# Approximate values from a learned model

formula; symmetry; method; estimated VBM–CBM gap [eV]
Ba3Ga2O6; I4/mmm, no. 139; ML-DD-RSH-CAM with spin-orbit coupling; 3.5
Rb2IrTe3O12; C2/m, no. 12; ML-hybrid DFT (HSE06); 1.5
LiV2N3; Cmcm, no. 63; ML-hybrid DFT (HSE06); 0.0
Na2BaTa2O7; I4/mmm, no. 139; ML-hybrid DFT (HSE06); 3.6
Sc2TeS2; Immm; ML-G0W0 with spin-orbit coupling; 2.0
Be3TeSe2; P31; ML-HSE06+D3; 3.3
Ag4GaI5; R-3m, no. 166; ML-hybrid DFT (HSE06); 2.1
PbB12H12; P31c, no. 159; ML-hybrid DFT (HSE06); 5.0
KSrCaLaTe4; Imma, no. 74; ML-hybrid DFT (HSE06); 2.1
Ba3MgO2S3; P63/m; ML-HSEsol; 2.7
SrFCl; Pnma; ML-hybrid DFT (HSE06); 7.5
ScAsY4; I4_1/amd, no. 141; ML-hybrid DFT (HSE06); 0.0
Cs2Ta2(As2O7)3; P6_3/m, no. 176; ML-hybrid DFT (HSE06); 5.0
Sr6N3H2I; P-3m1, no. 164; ML-hybrid DFT (HSE06); 2.8
Y3Mg2BSi2O12; I4_1/acd, no. 142; ML-GW (G0W0@r²SCAN); 7.4
Th3SiS8; I-42m, no. 121; ML-hybrid DFT (HSE06); 2.9